Formula, Functional, Interface energy E_int [J/m²]
Hf₃Ge₂/GaN(0001), ML-r2SCAN meta-GGA, 0.2
RhSn₂/GaSb(110), ML-r2SCAN meta-GGA, 0.7
LuB₂/H-terminated diamond(001), ML-r2SCAN meta-GGA, 2.4
LaRu2 on α-Ga2O3(0001), ML-r2SCAN meta-GGA, -3.3
IrSn₂/InAlAs₂(110), ML-r2SCAN meta-GGA, 0.9
TiGa3 on Cd2SeTe(001), ML-r2SCAN meta-GGA, 0.8
Nb₃Au/GaN(101̄0), ML-r2SCAN meta-GGA, 1.1
Gd/InGaAs₂(110), ML-r2SCAN meta-GGA, -3.6
V₃Ge/AlAs(001), ML-r2SCAN meta-GGA, 1.1
MoSi₂/c-BN(110), ML-r2SCAN meta-GGA, 4.3
α-FeSi₂/CdS(0001̄), ML-r2SCAN meta-GGA, 1.5
Sc₃CoC₄/GaAs(110), ML-r2SCAN meta-GGA, -0.1
Ni₂Si/AlN(0001̄), ML-r2SCAN meta-GGA, 2.4
NiGa/GaN(0001), ML-r2SCAN meta-GGA, 1.4
HfB2 on AlSb(001), ML-r2SCAN meta-GGA, 2.2
Ta₃Sn/ZnO(0001̄), ML-r2SCAN meta-GGA, -1.9
"Ta₃B₄/Si(001), with segregated Mg", ML-r2SCAN meta-GGA, 1.6
GdSi/BeTe(001), ML-r2SCAN meta-GGA, -0.2
Ca/c-BN(001), ML-r2SCAN meta-GGA, 2.4
LaIr₅/AlGaN₂(0001), ML-r2SCAN meta-GGA, 0.5
SrSi/SiGe(001), ML-r2SCAN meta-GGA, 0.3
Ti₄P₃/CdS(0001), ML-r2SCAN meta-GGA, -0.3
Zr₃Au/ZnS(001), ML-r2SCAN meta-GGA, -0.7
YCu₂/AlAs(110), ML-r2SCAN meta-GGA, -0.4